Machine-learning estimates, not calculations

Calculations on orthorhombic IrSi(010) on top of trigonal CaMg2Sb2(0001) with surrogate r²SCAN+rVV10 (remark: this method failed a lab check: work of separation) yield a work of separation of 1.47 J/m².
With surrogate r²SCAN+rVV10, we obtain for hexagonal Sc5Ge3(0001) on top of tetragonal MnGa(001) a work of separation of 2.84 J/m².
Calculations on Fm-3m Ni(100) on P4132 Ta3Al2C(110) with surrogate r²SCAN+rVV10 yield a work of separation of 4.67 J/m².
With surrogate r²SCAN+rVV10, we obtain for tetragonal ZrH2(101) on top of orthorhombic BaZnOS(110) (remark: this method failed a lab check: work of separation) a work of separation of 1.79 J/m².